Learned estimates of DFT results for possibly hypothetical materials (not simulated directly).

Task: estimate the ML-r2SCAN result for Re3Cr deposited on a-SiO2 (remark: a learned potential made the glass; this method failed a lab check).
Answer: effective work function (EWF) 4.22 eV

Task: estimate the ML-r2SCAN result for RuRh deposited on a-Al2O3 (remark: a learned potential made the glass; this method failed a lab check).
Answer: effective work function (EWF) 4.66 eV